Estimated by a model fitted to DFT

We ran ML-r2SCAN+rVV10 on tetragonal YB4(100) deposited on rhombohedral NaHoS2(0001) (remark: this method failed a lab check: work of separation) and found that its work of separation is 1.79 J/m².

We ran ML-r2SCAN+rVV10 on I222 Ag2BaSnSe4(001) on Pm-3m CsBr(110) and found that its work of separation is 0.24 J/m².

We ran ML-r2SCAN+rVV10 on tetragonal Nb5Se4(100) deposited on InSe(0001) [P63/mmc] (remark: this method failed a lab check: work of separation) and found that its work of separation is 0.15 J/m².

We ran ML-r2SCAN+rVV10 on tetragonal LaCuOSe(101) deposited on rhombohedral Y6WO12(10-11) and found that its work of separation is 1.4 J/m².

We ran ML-r2SCAN+rVV10 on hexagonal Pt2Si3(0001) deposited on cubic ZrRu(111) and found that its work of separation is 4.1 J/m².

We ran ML-r2SCAN+rVV10 on cubic Nb(100) deposited on hexagonal C(0001) and found that its work of separation is 1.4 J/m².

When Cccm SrGa2Te4(110) on P-6m2 InSe(0001) is calculated with ML-r2SCAN+rVV10, the work of separation is 0.17 J/m².

We ran ML-r2SCAN+rVV10 on P42/mnm ZnF2(101) on I-42m Cu2HgSiTe4(110) and found that its work of separation is 0.39 J/m².

When W(100) [Pm-3n] deposited on cubic BeTe(100) is calculated with ML-r2SCAN+rVV10 (remark: this method failed a lab check: work of separation), the work of separation is 2.41 J/m².

When Mo(110) on TiSi-ended Ti5Si3(0001) (Mn5Si3 structure) is calculated with ML-r2SCAN+rVV10 (remark: this method has passed no lab check, and failed one on pairs that react), the work of separation is 4.5 J/m².

We ran ML-r2SCAN+rVV10 on Pbam Bi2Al4O9(100) on Aem2 Bi2TeO5(100) and found that its work of separation is 0.2 J/m².

When tetragonal Cr5B3(001) deposited on cubic Bi2Ir2O7(100) is calculated with ML-r2SCAN+rVV10, the work of separation is 4.14 J/m².